Formula, Symmetry, Functional, Hole effective mass mh* in the (001) plane [mₑ]
Na6MgO4, "P63mc, hexagonal", ML-r2SCAN+rVV10, 10.8
Sr3Ga3Si2SbO14, "P321, trigonal", ML-r2SCAN, 12.8
Nb6SnS2I6Cl2O8, P3m1, ML-r2SCAN+rVV10, 4.0
NaOCN, R3m, ML-r2SCAN, 4.4
CeNpAl6Cu2S2O11, P-4, ML-r2SCAN, 27.5
Li2InAlS4, I-4, ML-r2SCAN, 1.48
Rb3Ca2Br2F5, "I4/mmm, tetragonal", ML-r2SCAN+rVV10, 3.7
La3In2Ga9Cu6Se12S8, I-42m, ML-r2SCAN+rVV10, 1.37
La6BeGe2S14, "P3, trigonal", ML-r2SCAN, 1.57
InZr2SiN5, "P4/nmm, tetragonal", ML-r2SCAN, 0.73
KLi2O(OH), "I4mm, tetragonal", ML-r2SCAN, 3.9
YbCu2GeBO7, "P-3m1, trigonal", ML-r2SCAN, 8.1
LiRhSeS, "R3m, rhombohedral", ML-r2SCAN, 1.46
Ba2Sb2Se2S, R-3m, ML-r2SCAN, 0.58
Sr(SeH)Br, "P63mc, hexagonal", ML-r2SCAN+rVV10, 2.18
Bi2Se2ICl, "P3m1, trigonal", ML-r2SCAN+rVV10, 1.25
Pt3HfO8, "P63mc, hexagonal", ML-r2SCAN, 6.3
NaZn2CuO4, "P4/mmm, tetragonal", ML-r2SCAN, 1.04
Fr2Se, P31m, ML-r2SCAN+rVV10, 3.4
Ni2YSbO6, "R3, rhombohedral", ML-r2SCAN+U, 8.0
Li5AgF8, "R-3m, rhombohedral", ML-r2SCAN, 9.2
La2Cu2O2TeSe, "P4mm, tetragonal", ML-r2SCAN, 0.44
In2ReI5Cl, "I4mm, tetragonal", ML-r2SCAN+rVV10, 1.04
Fr3KTe2, "P-4m2, tetragonal", ML-r2SCAN+rVV10, 2.84
BeZnSn2As4, "I-42m, tetragonal", ML-r2SCAN+rVV10, 0.306
La6GeSn2S14, "P3, trigonal", ML-r2SCAN, 3.9
FeAl(ScO3)2, "R-3, rhombohedral", ML-r2SCAN, 3.2
Na2TiWO6, "R3, rhombohedral", ML-r2SCAN+U, 4.4
YHClBr, "R3m, rhombohedral", ML-r2SCAN+rVV10, 1.57
Sb3SeBr4F3, "P3m1, trigonal", ML-r2SCAN+rVV10, 2.22
LiTlPb2Cl6, R3, ML-r2SCAN+rVV10, 1.59
Na2TlCsBr6, "R3, rhombohedral", ML-r2SCAN+rVV10, 8.5